Calculated results with some random noise added

approximate HSE06 run on baddeleyite-type HfO2, Al–N defect pair (Al_Hf–N_O) finished: (+3/+2) triple donor level above the valence band = 1.51 eV
approximate HSE06 run on 4H-SiC in P63mc, Sc on Si's site next to interstitial O finished: E_bind (Sc_Si[-1] + O_i[0] -> (Sc_Si-O_i)[-1], energy released on pairing) = 0.65 eV